Properties predicted by machine learning for possibly hypothetical materials:

Fr2PdS2 (#71), (310) surface plane by an ML model of the study of adsorption in HSE06+D4 (starting from r2SCAN+rVV10's structures) → E_ads(S) from HSE06+D4 -0.35 eV
glassy P-Si-C (27 at.% Si and 27 at.% C, balance P, density 2.098 g/cm³) by ML-r2SCAN+rVV10 (remark: a learned potential made the glass) → Young's modulus of elasticity 101 GPa
TaRuAg2 (I4/mmm), (110) surface by ML-r²SCAN → surface energy γ 1.58 J m⁻²
P21/m In6S7(101) on P63/mmc MoTe2(0001) by ML-r2SCAN+rVV10 with HSE06 band edges → valence band offset (In6S7 relative to MoTe2) 0.32 eV
Mg7Si8O22F2 (Pnnm) by ML-r²SCAN → shear modulus μ 65 GPa
tetragonal HgCdTe2(100) [zincblende (110)]/cubic germanium(111) heterojunction by ML-r2SCAN+rVV10 with HSE06 band edges → valence band offset (HgCdTe2 relative to Ge) -0.68 eV
LaPb3 on zinc oxide (0001) by ML-r2SCAN with HSE06 band edges (remark: this method failed a lab check) → barrier height ΦBn -0.49 eV
melt-quenched amorphous Co-B-Ti-Bi (20 at.% B, 16 at.% Ti and 9 at.% Bi, balance Co) by ML-r²SCAN (remark: a learned potential made the glass; the modulus is about 15% above a fully relaxed glass's) → Young's modulus of elasticity 135 GPa
amorphous SiO2/HfO2 with an oxide layer of 75% Ca and 25% Mo by ML-r²SCAN (remark: a learned potential made the glass; this method failed a lab check; the HfO2 is largely crystalline) → ΔVT -0.673 V
3C-aluminum nitride, (110) surface plane by ML-r2SCAN+rVV10 → IP 5.92 eV
HfGa3 on CdSe(10-10) by ML-r2SCAN with HSE06 band edges (remark: this method failed a lab check) → barrier height ΦBn -0.20 eV
monolayer tungsten disulfide contacted by niobium diselenide by ML-r2SCAN+rVV10 → work of adhesion W_adh for rigid separation 0.30 J m⁻²